Rough figures, taken from calculations and perturbed at random

w-AlN, vacancy–Y complex (V_Al–Y_Al) by approximate HSE06 (remark: Y_Al–v_Al can rearrange into a lower defect) => (−/2−) charge transition level above the VBM 2.34 eV
monoclinic ZrO₂, Ta–C complex (Ta_Zr–C_O) by approximate HSE06 => binding energy Eb for C_O²⁻ + Ta_Zr⁺ ⇌ (C_O–Ta_Zr)⁻ (positive means attraction) 0.86 eV